Predictions of a model fitted to DFT (not first-principles results)

| crystal | theory | interface energy [J/m2] |
|---|---|---|
| ReO3 in contact with 6H-SiC (000-1) | ML-r²SCAN | -3.14 |
| HfSi2 in contact with F-terminated diamond (001) | ML-r²SCAN | -2.51 |
| NbAl3 in contact with diamond (001) | ML-r²SCAN | 4.08 |
| Cu3Se2 in contact with GaSb (110) | ML-r²SCAN | 0.21 |
| Nb3Pt on SiGe(110) | ML-r²SCAN | 0.48 |
| CoAl in contact with InGaAs2 (001) | ML-r²SCAN | 1.38 |
| YNi3 in contact with GaN (0001) | ML-r²SCAN | 0.97 |
| ScP on InP(001) | ML-r²SCAN | 0.69 |